Formula	Theory	Remark	Valence offset (film less substrate) [eV]
TmOI(001)/trigonal GeO₂(101̄1) heterointerface, coincidence cell 2	ML-r2SCAN+rVV10 with HSE06 band edges	4f levels left out	2.88
BaH₂(001)/InGaAs₂(100) [zincblende (110)] heterointerface	ML-r2SCAN+rVV10 with HSE06 band edges	-	-2.00